Surrogate-model predictions

With surrogate r²SCAN+rVV10, we obtain for Ru(0001) on top of corundum-type Ga₂O₃(0001) (remark: this method failed a lab check: a work of adhesion's change between two substrates) a reversible work per unit area to separate the interface into two free surfaces of 1.62 J/m2.
With surrogate r²SCAN+rVV10, we obtain for orthorhombic Ni₃B(010) grown on orthorhombic NiGe(011) a work per unit area to separate the interface into two free surfaces of 3.71 J/m2.
Calculations on cubic SrO(100) grown on orthorhombic La₃TaO₇(001) with surrogate r²SCAN+rVV10 yield a work per unit area to separate the interface into two free surfaces of 1.67 J/m2.
With surrogate r²SCAN+rVV10, we obtain for hexagonal NbAu₂(101̄0) grown on tetragonal LaCuOS(101) (remark: this method failed a lab check: work of separation) a work per unit area to separate the interface into two free surfaces of 2.57 J/m2.
With surrogate r²SCAN+rVV10, we obtain for anti-ThCr2Si2-type Gd₂BiO₂(103) grown on trigonal Ag₂BaS₂(0001) (remark: this method failed a lab check: work of separation) a work per unit area to separate the interface into two free surfaces of 0.84 J/m2.
Calculations on trigonal MgO₂H₂(0001) grown on B3 BeTe(110) with surrogate r²SCAN+rVV10 yield a work per unit area to separate the interface into two free surfaces of 0.2 J/m2.
With surrogate r²SCAN+rVV10, we obtain for hexagonal WB₂(101̄2) grown on orthorhombic CaH₂(011) (remark: this method failed a lab check: work of separation) a work per unit area to separate the interface into two free surfaces of 1.73 J/m2.
With surrogate r²SCAN+rVV10, we obtain for cubic SrN₂O₆(100) grown on tetragonal WO₃(001) a work per unit area to separate the interface into two free surfaces of 0.7 J/m2.